Surrogate-model predictions

| compound | functional | work of separation [J/m²] |
|---|---|---|
| NbB2(10-11)/Cs(110) stack | ML-r2SCAN+rVV10 | 0.94 |
| RbLaS2(10-14)/ZnSe(110) stack | ML-r2SCAN+rVV10 | 0.44 |